In<sub>2</sub>O<sub>3</sub>(0001) (corundum type) with an Al(001) overlayer by ML-r2SCAN+rVV10 (remark: this method failed a lab check) -> ideal work of separation (W<sub>sep</sub>) 1.71 J/m2
tetragonal barium titanium oxide Ba<sub>3</sub>Ti<sub>2</sub>O<sub>7</sub> (I4/mmm), migration of the Ba vacancy, ion charge: 2, path: the easiest by ML-r2SCAN+U on a learned potential's paths -> diffusion barrier 2.54 eV
orthorhombic Sr<sub>2</sub>Zn<sub>4</sub>Sn<sub>2</sub>TeP<sub>6</sub> (C222), substitutional Al impurity at the Zn site by ML-r2SCAN+rVV10 with HSE06 band edges (remark: further charges may be stable) -> charge-state transition level (+1/0) referenced to the VBM 1.04 eV
orthorhombic barium strontium calcium oxide BaSr<sub>3</sub>Ca<sub>8</sub>O<sub>12</sub> (Immm), substitutional W impurity at the Sr site by ML-hybrid DFT (HSE06) (remark: further charges may be stable) -> charge-state transition level (0/−1) referenced to the VBM 4.40 eV
trigonal V<sub>2</sub>TeO<sub>8</sub> (P-3), (0001)-oriented surface, from the bulk band edges by ML-r2SCAN+U -> valence band maximum below the vacuum level 9.36 eV
rhombohedral magnesium iridium oxide Mg<sub>2</sub>Ir<sub>3</sub>O<sub>8</sub> (R-3m) by ML-DFT (r2SCAN) (remark: without LO-TO splitting) -> highest optical phonon frequency at Γ 655 cm^-1
Ca4S2Au (C2/m) by ML-DFT (r2SCAN) -> ΔH<sub>f</sub> -1.54 eV/atom
YH<sub>2</sub>(111)/RbLaSe<sub>2</sub>(0001) junction by ML-r2SCAN+rVV10 (remark: this method failed a lab check) -> separation work 0.15 J/m2